# Learned estimates of DFT results for materials that may not exist (not first-principles results)

A chlorine substitutional on oxygen (Cl_O) in BeB2O4 (space group R-3) was studied in ML-DFT-HSE06 (remark: further charges may be stable), where its (+1/0) thermodynamic transition level above the valence band edge equals 6.80 eV. A fluorine vacancy (V_F) in CeCsS2F (space group P2_1/m) was studied in ML-r²SCAN with HSE06 band edges (remark: further charges may be stable), where its (+1/0) thermodynamic transition level above the valence band edge equals 1.81 eV.